Output of a DFT surrogate for known or invented materials (not simulated directly)

With ML-r²SCAN, we obtain for OsRh12Fe3 (P4/mmm) an estimated electronic band gap of 0.00 eV.